B6 Pd12 Y1 [R-3m] was studied in ML-DFT (r2SCAN), where its reflectance (650 nm) equals 54.8 %.
B4 Hf1 Mo1 Ta2 [P3c1] was studied in ML-DFT (r2SCAN), where its reflectance (650 nm) equals 53.5 %.
Within ML-DFT (r2SCAN), Th5Zn4Mn4 [I4/m] is found to have a reflectance (650 nm) of 64.1 %.
Within ML-DFT (r2SCAN), TiPdMgRu [F-43m] is found to have a reflectance (650 nm) of 51.9 %.
Ba2PtRh [P63/mmc] was studied in ML-r2SCAN+rVV10, where its reflectance (650 nm) equals 40.2 %.
Fe2Ga3Al5 [Cm] was studied in ML-DFT (r2SCAN), where its reflectance (650 nm) equals 55.0 %.
Y6Ga2Al [P-62m] was studied in ML-DFT (r2SCAN), where its reflectance (650 nm) equals 53.7 %.
Within ML-DFT (r2SCAN), Al4 Cu1 Si2 Y1 [P4/mmm] is found to have a reflectance (650 nm) of 55.1 %.
Ni1 Pd1 Rh2 Ta2 [R-3m] was studied in ML-DFT (r2SCAN), where its reflectance (650 nm) equals 52.3 %.
Within ML-DFT (r2SCAN), As1 In1 La3 [C2/m] is found to have a reflectance (650 nm) of 48.3 %.
ScGe5 [P6/mmm] was studied in ML-DFT (r2SCAN), where its reflectance (650 nm) equals 73.3 %.
Ca2 Co2 Cu12 Ga1 Zn13 [Cm] was studied in ML-DFT (r2SCAN), where its reflectance (650 nm) equals 73.0 %.